Rough figures, taken from calculations and perturbed at random

At the approximate HSE06 level, N on O's site next to a vacancy of O in hexagonal La2O3 (P-3m1) (remark: the host may rearrange around N_O(+2); a level of N_O–v_O may be missing) shows a pairing energy (positive if bound) for N_O²⁺ + V_O²⁺ ⇌ (N_O–V_O)⁴⁺ of -0.95 eV. According to approximate HSE06, W on Hf's site next to a vacancy of O in monoclinic HfO2 (P21/c) has a double acceptor level (1-/2-) above E_v of 4.92 eV. According to approximate HSE06, the O-C pair (O_N–C_Ga) in wurtzite gallium nitride has a double donor level (2+/1+) above E_v of 2.71 eV. According to approximate HSE06, a vacancy of O next to a vacancy of O in monoclinic ZrO2 (P21/c) has an acceptor ionization energy (0/1-) of 5.08 eV. At the approximate HSE06 level, the Sb-As pair (Sb_Si–As_Si) in diamond cubic silicon shows a pairing energy (positive if bound) for neutral pair from neutral constituents of -0.55 eV. At the approximate HSE06 level, the vacancy-Li pair (V_Ga–Li_Zn) in IGZO (P2/m, No. 10) (ordered alloy) (remark: Li_Zn–v_Ga(-4) can rearrange into a lower defect; Li_Zn–v_Ga(-4) may not be converged; Li_Zn–v_Ga can rearrange into a lower defect; v_Ga can rearrange into a lower defect) shows a pairing energy (positive if bound) for Fermi energy at the conduction band edge of -1.33 eV. At the approximate HSE06 level, the N-Ti pair (N_i–Ti_Si) in 4H-silicon carbide (P63mc, No. 186) (remark: Ti_Si–N_i can rearrange into a lower defect) shows an acceptor ionization energy (0/1-) of 1.02 eV. According to approximate HSE06, a silicon–germanium divacancy (V_Si–V_Ge) in zincblende Si0.5Ge0.5 (ordered alloy) (remark: v_Ge–v_Si(0) can rearrange into a lower defect; v_Ge–v_Si can rearrange into a lower defect; v_Ge(0) can rearrange into a lower defect) has a pairing energy (positive if bound) for neutral pair from neutral constituents of 1.54 eV. At the approximate HSE06 level, a vacancy of Se next to a vacancy of Se in 2H-WSe2 (P63/mmc) shows an acceptor ionization energy (0/1-) of 1.35 eV. At the approximate HSE06 level, the vacancy-Be pair (V_Al–Be_Al) in wurtzite aluminum nitride (remark: Be_Al–v_Al can rearrange into a lower defect; v_Al can rearrange into a lower defect) shows a pairing energy (positive if bound) for Be_Al¹⁻ + V_Al²⁻ ⇌ (Be_Al–V_Al)³⁻ of -0.24 eV. According to approximate HSE06, P on Si's site next to interstitial O in α-quartz SiO2 (P3221) (remark: the host may rearrange around P_Si–O_i(-3); P_Si–O_i(-3) may not be converged; at or just beyond a band edge in HSE06) has a transition level (1-/3-) above E_v of 7.67 eV. According to approximate HSE06, Si on Al's site next to Ti on Al's site in alpha-Al2O3 (R-3c) (remark: some electrons of Si_Al(-3) may be the host's own) has a pairing energy (positive if bound) for Si_Al³⁻ + Ti_Al¹⁻ ⇌ (Si_Al–Ti_Al)⁴⁻ of -0.11 eV. According to approximate r2SCAN, Sn migration by the interstitial mechanism in YOF (R-3m) (rhombohedral, charge +4) (remark: The r2SCAN search in the smaller supercell gave a path whose top lies 0.7 eV above this path's highest saddle in that same cell; In r2SCAN a form with the displaced host atom further from the guest, or the host further rearranged, lies up to 0.1 eV below the lowest compact form; In r2SCAN the search met a form with two or more host atoms on other elements' sites, 3.7 eV under the path's top; The r2SCAN search in 96 sites also met a path whose top is at only about 2.3 eV; The lowest form's or the saddle's largest moves, in the smaller cell and then in HSE06, add up to over 0.8 Å, so HSE06's value is less sure) has an energy barrier for migration within the (0 0 1) plane of 2.91 eV. According to approximate r2SCAN, Nb-vacancy-assisted migration of Nb-site Sn in niobium (Im-3m, No. 229) (bcc) has a 3D migration energy barrier E_m of 0.79 eV. At the approximate r2SCAN level, Cd-vacancy-assisted migration of Cd-site Be in cadmium telluride (F-43m, No. 216) (zinc-blende, -2 charge state) (remark: The lowest form's or the saddle's largest moves, in the smaller cell and then in HSE06, add up to over 0.8 Å, so HSE06's value is less sure) shows a 3D migration energy barrier E_m of 1.71 eV. At the approximate HSE06 level, the Si-N pair (Si_Hf–N_O) in ordered Hf0.5Zr0.5O2 (Pc, No. 7) (ordered alloy) shows a pairing energy (positive if bound) for neutral pair from neutral constituents of 0.57 eV. At the approximate HSE06 level, Si on In's site next to Zn on In's site in bixbyite In2O3 (Ia-3) shows a pairing energy (positive if bound) for neutral pair from neutral constituents of 2.06 eV. At the approximate HSE06 level, Cu on Ga's site in zinc-blende GaAs (F-43m) shows an acceptor ionization energy (0/1-) of 0.42 eV. According to approximate HSE06, the H-Mg pair (H_i–Mg_Si) in beta-silicon nitride has a pairing energy (positive if bound) for Mg_Si²⁻ + H_i¹⁻ ⇌ (Mg_Si–H_i)³⁻ of -0.61 eV. According to approximate HSE06, the Ga-Al pair (Ga_i–Al_Ga) in β-gallium oxide has a transition level (3+/1+) above E_v of 3.77 eV. At the approximate r2SCAN level, Al-vacancy-assisted migration of Al-site Ca in aluminum arsenide (F-43m, No. 216) (zinc-blende, -4 charge state) (remark: The guest and the vacancy have formal charges of one sign, so they may repel, and be kept together only by the definition; In r2SCAN a form with the empty site further from the guest, or the host further rearranged, lies up to 0.1 eV below the lowest compact form; The r2SCAN search in 216 sites also met a path whose top is at only about 1.5 eV) shows a 3D migration energy barrier E_m of 1.57 eV. According to approximate HSE06, the Zn-Mg pair (Zn_i–Mg_Zn) in wurtzite zinc oxide (remark: Mg_Zn–Zn_i(+2) has rearranged away from the named sites) has a pairing energy (positive if bound) for Fermi energy at mid-gap of 0.18 eV. At the approximate HSE06 level, Al on B's site next to C on B's site in h-BN (P63/mmc) shows an acceptor ionization energy (0/1-) of 5.32 eV. According to approximate HSE06, the Hf-Ca pair (Hf_Y–Ca_Y) in bixbyite yttrium oxide has an acceptor ionization energy (0/1-) of 5.09 eV.